# Approximate values from a learned model for real and hypothetical materials (not first-principles results)

Crystal & Symmetry & System & Theory & Remark & Result \\
\hline
Cs5AsS4Cl2 & Amm2 & - & ML-r2SCAN+rVV10 & - & shear modulus 6.0 GPa \\
Bi3Te2PtS10 & P2_1 & Te-on-Bi antisite, optimal growth conditions for forming the defect & ML-r2SCAN+rVV10 with HSE06 band edges & further charges may be stable & formation energy with Fermi level in mid gap 0.26 eV \\
Cu3O4 & P2_1/c & O vacancy & ML-HSE & further charges may be stable & transition level above valence band (0/-1) 0.95 eV \\
amorphous Y58Si34Ta8 oxynitride with 37% N & - & - & an ML model of a learned potential & - & density 4.87 g/cm³ \\
β-Al0.25In0.25Ga1.5O3–β-(Al0.75Ga0.25)2O3 heterointerface on a (010) β-Al0.25In0.25Ga1.5O3 substrate & - & - & an ML model of a dielectric-dependent hybrid + spin-orbit coupling & this method failed a lab check & electron barrier from the first layer into the second 1.41 eV \\
Ba2PtCuAl4 & Amm2 & - & ML-r²SCAN & - & plasma frequency 3.69 eV \\
a-HfO2 with a crystalline WAlN2 metal gate, interfacial oxygen 2 nm⁻² & - & - & ML-r²SCAN & a learned potential made the glass & unrelaxed work of separation 3.72 J/m² \\
RhPb2/CdZnTe2(110) stack & - & - & ML-r2SCAN with HSE06 band edges & this method failed a lab check & electron barrier 0.69 eV \\
Ca2MgAl8 & P4/mmm & - & ML-r²SCAN & - & shear modulus 42.5 GPa \\
CRuO4 & P1 & - & ML-r²SCAN & - & shear modulus 52 GPa \\
HfGa4Pb3O14 & Pa-3 & - & ML-r²SCAN & - & mean linear thermal expansion at 300 K 7.6 ppm/K \\
Sr9InGa2Ag3 & P4/m & - & ML-r²SCAN & - & shear modulus 11.1 GPa \\
Ta3Al2Ga3N (1 1 0) surface & P4_132 & - & ML-r²SCAN & - & surface energy 1.44 J/m2 \\
Sr0.5Pb0.5SnO3–LaInO3 heterointerface on a (001) Sr0.5Ca0.5ZrO3 substrate & - & - & an ML model of a dielectric-dependent hybrid + spin-orbit coupling & this method failed a lab check & electron barrier from the first layer into the second 1.38 eV \\
MoSO4 & Cc & Ga on Mo's site & an ML model of the study of a defect (r2SCAN, against HSE06's band edges) & further charges may be stable & defect's formation energy in mid-gap, under the growth that favours it 1.36 eV \\
GaSiSe & Cmmm & - & ML-r2SCAN and r2SCAN+rVV10 & - & static dielectric constant 9.7 \\
K3Co(CN)6 & P21/c & - & ML-r2SCAN+D4 & - & predicted band gap 5.14 eV \\
Sr17EuCoTi6Ge2O36 & I4mm & - & ML-r²SCAN & - & electronic permittivity by r2SCAN 4.50 \\
Ta(110) on LaOCl(001) (matlockite structure) & - & - & ML-r2SCAN+rVV10 with HSE06 band edges & - & electron barrier 1.40 eV \\
GaSb–In0.125Al0.4375Ga0.4375As heterointerface on a (001) InP substrate & - & - & ML-HSE06 + spin-orbit coupling & this method failed a lab check & electron barrier from the first layer into the second -0.31 eV \\
amorphous Si88Ba12 oxynitride with 34% N & - & - & ML-r2SCAN with HSE06's shift & a learned potential made the glass; this method failed a lab check & predicted Tauc gap 5.21 eV \\
Ba2Sn2TeSe3 & P-43m & - & ML-r2SCAN+rVV10 & - & bulk modulus 32.6 GPa \\
GaSb/InAs0.0625P0.9375 on InP(001) & - & - & ML-HSE06 + spin-orbit coupling & this method failed a lab check & hole barrier from the first layer into the second 1.22 eV \\
Gd4Ni2CoZn & R-3m & - & ML-r²SCAN & - & formation energy -0.23 eV/atom \\